Output of a DFT surrogate.

With ML-r2SCAN+rVV10 with HSE06 band edges, we obtain for cubic GaP(110) deposited on rhombohedral RbLaSe<sub>2</sub>(10-14), fit 2 a valence band offset of GaP with respect to RbLaSe<sub>2</sub> of 0.42 eV. Calculations on WTeO<sub>6</sub> [Amm2, No. 38] with ML-r2SCAN yield a formation enthalpy of -1.59 eV/atom. Calculations on a-SiO<sub>2</sub>-MgO-Al<sub>2</sub>O<sub>3</sub> (46.6 mol% MgO and 3.6 mol% Al<sub>2</sub>O<sub>3</sub>, balance SiO<sub>2</sub>) with ML-r2SCAN+rVV10 (remark: a learned potential made the glass) yield a density (d) of 2.75 g/cm^3. With ML-r2SCAN, we obtain for YScZn<sub>2</sub>Ga<sub>3</sub>Sn<sub>2</sub> [P4/mbm, No. 127] an estimated E<sub>gap</sub> of 0.00 eV. With ML-r2SCAN+rVV10, we obtain for 1L MoSSe (Se side down) supported on Cd(10-10) an unrelaxed interfacial cleavage energy of 0.43 J m-2. Calculations on Sc<sub>8</sub>AsSe<sub>3</sub>S<sub>4</sub> [R-3m, No. 166] with ML-r2SCAN yield a formation enthalpy of -1.96 eV/atom. Calculations on NaAcCr2O8 [I-4m2] with ML-r2SCAN yield a shear modulus of elasticity of 20.9 GPa. With ML-r2SCAN+rVV10, we obtain for MgCaTiO4 [P4/nmm] a shear modulus of elasticity of 79 GPa. Calculations on a-SiO<sub>2</sub>/(Na,Lu)O<sub>x</sub>/a-HfO<sub>2</sub> (Na:Lu = 75:25 in the interlayer) with ML-r2SCAN (remark: a learned potential made the glass; this method failed a lab check; the HfO2 is largely crystalline) yield a ΔV<sub>th</sub> of -1.337 V. With ML-r2SCAN+rVV10 with HSE06 band edges, we obtain for monoclinic Y<sub>2</sub>SiO<sub>5</sub>(20-1) deposited on zircon-type CaCrO<sub>4</sub>(110) a valence band offset of Y<sub>2</sub>SiO<sub>5</sub> with respect to CaCrO<sub>4</sub> of 0.88 eV. With ML-r2SCAN+rVV10, we obtain for cubic PbS(100) with a cubic La<sub>2</sub>O<sub>3</sub>(110) overlayer (remark: this method failed a lab check) an ideal work of separation (W<sub>sep</sub>) of 0.78 J m-2. With ML-r2SCAN, we obtain for Ge as a dilute alloying solute in Au [P4<sub>1</sub>32, No. 213] a heat of solution ΔH<sub>sol</sub> from the pure element of 0.49 eV. Calculations on Ba<sub>64</sub>Ta<sub>19</sub>B<sub>12</sub>Mg<sub>5</sub> amorphous alloy with ML-r2SCAN (remark: a learned potential made the glass) yield a density (d) of 5.15 g/cm^3. With ML-r2SCAN, we obtain for NbYAs2 [P6/mmm] a shear modulus of elasticity of 70 GPa. Calculations on the CuAl–AlP(001) interface with ML-r2SCAN yield an interfacial energy γ of 1.19 J m-2. With ML-r2SCAN and r2SCAN+rVV10, we obtain for VIn<sub>4</sub>Sb<sub>3</sub>Se<sub>8</sub>S<sub>8</sub> [Imm2, No. 44] a high-frequency dielectric constant of 8.5. Calculations on Ce(001) deposited on orthorhombic perovskite-type LaScO<sub>3</sub>(001) with ML-r2SCAN+rVV10 (remark: this method failed a lab check) yield a separation work of 1.68 J m-2. Calculations on a (001) slab of HfSn [Pnma, No. 62] with ML-r2SCAN yield a γ<sub>surf</sub> of 1.01 J m-2. Calculations on Ti4In6Sn2CO9 [P-3m1] with ML-r2SCAN (remark: without LO-TO splitting) yield a highest phonon wavenumber at q = 0 (without LO–TO splitting) of 798 cm^-1. Calculations on a (111) slab of Ti<sub>7</sub>Fe<sub>7</sub>Sb<sub>3</sub>Ir [F-43m, No. 216] with an ML model of the study of adsorption in HSE06 (starting from r2SCAN's structures) yield a HSE06 adsorption energy of S of -3.40 eV. With ML-r2SCAN+U, we obtain for Cu<sub>5</sub>Fe<sub>13</sub>Sn<sub>24</sub> [Cm, No. 8] an estimated E<sub>gap</sub> of 0.00 eV. With ML-HSE06+SOC, we obtain for the MgSSe (Se content 68.75%)/GaAs heterojunction (substrate: InAs(001)) (remark: this method failed a lab check) a valence band offset of MgS<sub>0.3125</sub>Se<sub>0.6875</sub> with respect to GaAs of -1.96 eV. With ML-r2SCAN with HSE06 band edges, we obtain for Nb on Ti's site in Tm2Ti2O5S2 [I4/mmm] (in the growth that favours it most) (remark: further charges may be stable) an E<sub>form</sub> (E<sub>F</sub> at midgap) of 0.39 eV. Calculations on 1L HfS<sub>2</sub> supported on RuAl(110) with ML-r2SCAN+rVV10 yield an unrelaxed interfacial cleavage energy of 1.61 J m-2.